This document contains no calculations or measurements, only machine-learned estimates of what each named method would give. Some random noise has been added.

Modelling a single Al interstitial in the interfacial region of PdGa5/Si(001) (remark: an idealized interface) with ML-r2SCAN, one finds that the best-site segregation energy (interface minus semiconductor interior) is about -2.6 eV.
Estimated energy of segregation (dopant at the optimal interface site minus dopant in the semiconductor) for substitutional Ge on the Si site located at the Si(001)/V3Ge boundary (remark: an idealized interface) (ML-r2SCAN): -0.1 eV.
Result for interstitial F at the junction of EuSi2 and Ge(110) (remark: an idealized interface), ML-r2SCAN level, dopant segregation energy (positive if the dopant prefers the semiconductor interior to every interface site): about -3.1 eV.
Result for Sb substituting for Si placed at the TaCr2 (relaxed from COD 1527318)-on-Si(111) interface (remark: an idealized interface), ML-r2SCAN level, segregation energy (dopant energy at the best interface site minus that inside the semiconductor): -0.62 eV.
In the ML-r2SCAN description of the Ni3Si (Cu3Au type)/Ge(001) interface with interstitial Zn (remark: an idealized interface), the dopant segregation energy (best interface site relative to the semiconductor interior, negative if the interface is preferred) is -2.13 eV.
In this work, the segregation energy (best interface site versus semiconductor bulk, negative values favour pile-up) for Sb occupying one Si site at the SiGe(110) face beneath a layer of Sc3Si5 (remark: an idealized interface) at the ML-r2SCAN level is -1.28 eV.
When Se substituting for Ge at an interface site in the Ga (α-gallium)/Ge(001) stack (remark: an idealized interface) is treated with ML-r2SCAN, the segregation energy (best interface site versus semiconductor bulk, negative values favour pile-up) is about -2.5 eV.
The predicted dopant segregation energy (positive if the dopant prefers the semiconductor interior to every interface site) for one Au atom in an interstitial position at an interface site in the WGe2/Ge(111) stack (remark: an idealized interface), using ML-r2SCAN, is -1.5 eV.
